Surrogate-model predictions

{"formula": "rhombohedral CdCl2(0001)/monoclinic BiO2(111) interface", "xc": "ML-r2SCAN+rVV10", "interface separation energy [J/m^2]": 0.28}
{"formula": "tetragonal Sn(100)/tetragonal AgTcO4(101) interface", "xc": "ML-r2SCAN+rVV10", "remark": "this method failed a lab check: work of separation", "interface separation energy [J/m^2]": 0.78}
{"formula": "Zr(0001) on B-ended Ta2B(001) (CuAl2 structure)", "xc": "ML-r2SCAN+rVV10", "remark": "this method has passed no lab check, and failed one on pairs that react", "work of interfacial separation per unit area [J/m^2]": 4.6}
{"formula": "CaF2-type NiSi2(111)/cubic HfN(100) interface", "xc": "ML-r2SCAN+rVV10", "interface separation energy [J/m^2]": 2.42}
{"formula": "hexagonal ZrNi3(0001)/Cu3Au-type NbIr3(111) interface", "xc": "ML-r2SCAN+rVV10", "interface separation energy [J/m^2]": 5.76}
{"formula": "tetragonal WB(001)/cubic CuCl(110) interface", "xc": "ML-r2SCAN+rVV10", "remark": "this method failed a lab check: work of separation", "interface separation energy [J/m^2]": 1.42}
{"formula": "cubic Ti2C(111)/rhombohedral InSe(0001) interface", "xc": "ML-r2SCAN+rVV10", "remark": "this method failed a lab check: work of separation", "interface separation energy [J/m^2]": 2.66}
{"formula": "face-centered cubic Au(100)/rhombohedral RbLuS2(0001) interface", "xc": "ML-r2SCAN+rVV10", "remark": "this method failed a lab check: work of separation", "interface separation energy [J/m^2]": 0.43}
{"formula": "hexagonal CuAlO2(10-10)/tetragonal TlInTe2(110) interface", "xc": "ML-r2SCAN+rVV10", "interface separation energy [J/m^2]": 0.49}
{"formula": "orthorhombic Cu2SnTe3(101)/monoclinic In2Ge2O7(010) interface", "xc": "ML-r2SCAN+rVV10", "remark": "this method failed a lab check: work of separation", "interface separation energy [J/m^2]": 1.02}
{"formula": "L12 VRh3(100)/marcasite-type NiSb2(010) interface", "xc": "ML-r2SCAN+rVV10", "interface separation energy [J/m^2]": 3.19}
{"formula": "R-3m B6O(01-12) on P63mc AlN(11-20)", "xc": "ML-r2SCAN+rVV10", "interface separation energy [J/m^2]": 3.79}
{"formula": "cubic Ti2C(100)/tetragonal FePt(001) interface", "xc": "ML-r2SCAN+rVV10", "interface separation energy [J/m^2]": 4.06}
{"formula": "orthorhombic AuSn4(110)/trigonal SrMg2Bi2(10-11) interface", "xc": "ML-r2SCAN+rVV10", "remark": "this method failed a lab check: work of separation", "interface separation energy [J/m^2]": 0.6}
{"formula": "tetragonal CoGa3(001)/cubic TiPtGe(100) interface", "xc": "ML-r2SCAN+rVV10", "remark": "this method failed a lab check: work of separation", "interface separation energy [J/m^2]": 3.09}
{"formula": "P6/mmm BaAg5(0001) on P4/mbm Hf3Si2(100)", "xc": "ML-r2SCAN+rVV10", "interface separation energy [J/m^2]": 2.61}
{"formula": "anti-ThCr2Si2-type Gd2BiO2(001)/orthorhombic ZrSi(010) interface", "xc": "ML-r2SCAN+rVV10", "interface separation energy [J/m^2]": 2.24}
{"formula": "rhombohedral Ti8C5(01-12)/cubic BaSnO3(100) interface", "xc": "ML-r2SCAN+rVV10", "remark": "this method failed a lab check: work of separation", "interface separation energy [J/m^2]": 3.41}
{"formula": "cubic TiN(100)/hexagonal MnSb(10-10) interface", "xc": "ML-r2SCAN+rVV10", "interface separation energy [J/m^2]": 0.8}
{"formula": "tetragonal FePt(001)/cubic Fe3O4(100) interface", "xc": "ML-r2SCAN+rVV10", "interface separation energy [J/m^2]": 3.36}
{"formula": "cubic TmAu(100)/orthorhombic AlInN2(100) [wurtzite (11-20)] interface", "xc": "ML-r2SCAN+rVV10", "remark": "this method failed a lab check: work of separation", "interface separation energy [J/m^2]": 3.05}
{"formula": "B2 PrCd(111)/rhombohedral AlF3(0001) interface", "xc": "ML-r2SCAN+rVV10", "remark": "this method failed a lab check: work of separation", "interface separation energy [J/m^2]": 1.44}
{"formula": "B32 LiGa(100)/orthorhombic CaBr2(010) interface", "xc": "ML-r2SCAN+rVV10", "remark": "this method failed a lab check: work of separation", "interface separation energy [J/m^2]": 0.37}
{"formula": "P63/mmc Cd(10-11) on Pm-3n Mo3Ga(111)", "xc": "ML-r2SCAN+rVV10", "interface separation energy [J/m^2]": 2.82}
{"formula": "Sn(100) on Ni2Si(101) (Co2Si structure)", "xc": "ML-r2SCAN+rVV10", "remark": "this method has passed no lab check, and failed one on pairs that react", "work of interfacial separation per unit area [J/m^2]": 2.04}
{"formula": "hexagonal Hf5Al3N(10-10)/cubic RuS2(100) interface", "xc": "ML-r2SCAN+rVV10", "remark": "this method failed a lab check: work of separation", "interface separation energy [J/m^2]": 2.81}
{"formula": "face-centered cubic Pt(111)/columbite-type MgNb2O6(100) interface", "xc": "ML-r2SCAN+rVV10", "remark": "this method failed a lab check: work of separation", "interface separation energy [J/m^2]": 1.06}
{"formula": "I4/mcm Co2B(110) on I4/mcm Ni2B(110)", "xc": "ML-r2SCAN+rVV10", "interface separation energy [J/m^2]": 6.65}
{"formula": "P-4m2 Ga2AsP(112) [zincblende (110)] on R-3c LaAlO3(01-12)", "xc": "ML-r2SCAN+rVV10", "interface separation energy [J/m^2]": 1.33}
{"formula": "C2/m CuAl(001) on I-42d CuInTe2(001)", "xc": "ML-r2SCAN+rVV10", "remark": "this method failed a lab check: work of separation", "interface separation energy [J/m^2]": 1.56}
{"formula": "cubic HoTl(111)/hexagonal Ta2AlC(0001) interface", "xc": "ML-r2SCAN+rVV10", "interface separation energy [J/m^2]": 3.24}
{"formula": "AgMg(110) on Nb2C(01−12) (anti-CdI2 structure)", "xc": "ML-r2SCAN+rVV10", "remark": "this method has passed no lab check, and failed one on pairs that react", "work of interfacial separation per unit area [J/m^2]": 2.24}